# Values estimated by a neural network

formula & symmetry & case & theory & remark & ΔHf (EF = E_VBM + Eg/2) [eV] \\
\hline
Si13Se2 & P-4m2, no. 115 & Se monovacancy, at the allowed chemical potentials that minimize its formation energy & ML-r2SCAN+rVV10 with HSE06 band edges & further charges may be stable & 2.28 \\